# Approximate values from a learned model (not calculations)

Formula, Symmetry, System, Functional, Remark, Result
BaS₅Zn₄, "P2₁3, #198", "Zn diffusion via vacancies, ion charge: 2, path: the easiest", ML-r2SCAN on a learned potential's paths, -, migration barrier 1.0 eV
Ga₂PdSr, "R3̄m, #166", -, ML-DFT (r2SCAN), -, energy of formation -0.7 eV/atom
a-ZrO₂–Mg₃Mo interface, -, -, ML-DFT (r2SCAN), a learned potential made the glass; this method failed a lab check, effective work function 3.6 eV
Au₂GaMg₁₄PtZn₇, "I4̄m2, #119", -, ML-DFT (r2SCAN), -, energy of formation -0.3 eV/atom
TiVIr2, Pm, -, ML-DFT (r2SCAN), -, estimated band gap 0.0 eV
Er₃Hg₂Ir₃Mg₂, "P2₁2₁2, #18", -, ML-DFT (r2SCAN), -, energy of formation -0.7 eV/atom
Ba₂Cd₂MnO₂P₂, "I4/mmm, #139", (114) face, ML-DFT (r2SCAN), -, surface energy 0.7 J/m2
FeHf₆N₂, "P6̄2m, #189", -, ML-DFT (r2SCAN), -, plasma frequency 2.8 eV
Ba₂Ge₂OSr₄, "P2₁/c, #14", -, ML-r2SCAN+rVV10, -, bulk modulus 31 GPa
Cr, Im-3m, dilute Ni solute, ML-DFT (r2SCAN), -, heat of solution from its element 0.5 eV
HfN₂Ta, "P4/mmm, #123", (100) face, ML-DFT (LDA), -, surface energy 2.2 J/m2
Cr₄GeS₂Se₆, "P3₂21, #154", -, ML-r2SCAN+rVV10, -, bulk modulus 59 GPa